Estimates, from a fitted model

Columns: ML-estimated hardness [GPa]; ML-estimated bulk modulus K [gigapascals]; ML-estimated volume per atom [Å³/atom]; ML-estimated thermal conductivity [W m⁻¹ K⁻¹]
Ru-Ag compound RuAg2 1.56 146 15.83 46.0
Ni3PbSmTiZr3 6.3 105 18.95 5.6
Li2MgBaAs2O8 4.33 71 12.36 2.81
V5Si6 12.2 173 13.18 12.8
Mg-Ru compound Mg2Ru 3.62 89 17.25 21.3
Ta-Ru compound Ta6Ru7 4.97 252 15.70 15.3
Sm0.8La0.2Te (samarium lanthanum telluride) 1.82 49.5 31.6 9.7
Ta-La compound Ta1.62La1.38 2.18 64 26.4 9.3
Hf11Zr5Mo3C19 (hafnium zirconium molybdenum carbide) 24.1 248 12.25 15.3
B2CGd 10.3 150 11.48 24.5
Al0.05Y0.95H1.88 (aluminum yttrium hydride) 4.10 78 12.00 30.1
La2N6Si3 15.1 152 13.01 6.7
HfTaTiVZr 3.66 111 19.06 13.4
La-Y-Fe-Sn compound LaYFe2Sn7 3.59 76 22.7 7.5
ZrTl2MgS4 (zirconium thallium magnesium sulfide) 1.70 42.8 23.6 0.90
MgGe0.2Si0.8N2Yb0.02O0.03 15.8 175 11.00 12.6
Dy-Zr-Al compound DyZr2Al 4.11 77 23.0 11.9
Zn0.85Fe0.15Cu0.01Ag1.99SnS4 (I-4) 2.11 56 22.7 0.97
W0.9Al0.1 9.4 300 15.67 40.7
Hg4RhO4 1.96 67 17.17 1.50
Hf-Zr compound Hf0.1Zr0.9 1.91 93 23.2 16.6
Sc0.2Lu0.8AuPb 3.17 91 24.4 1.80
SrNdAgSe3 (strontium neodymium silver selenide) (Pnma) 1.85 49.3 26.3 1.02
In2SeSi (I-42d) 2.73 56 27.9 4.28
Tl9GdSe6 (thallium gadolinium selenide) 0.87 28.4 29.4 0.455
CrBi 1.81 58 22.1 10.9
O7Sn2V0.02Yb1.98 15.0 192 12.33 3.30
B4Pt3Y 11.8 225 12.09 15.9
Pr2Zn8Si12Mo3 6.9 115 16.02 9.4
MgNi6Ge6 (magnesium nickel germanide) 6.6 142 13.47 20.5
Zr-Sc compound Zr0.98Sc0.02 1.40 92 23.3 19.2
Hg0.94As0.06Pd 1.97 122 17.15 53